Estimates, from a fitted model

Nominal ML-estimated volume per atom of SbH4C3N2F6: 12.2 Å³
Nominal ML-estimated volume per atom of NaAs3PbS6: 23 Å³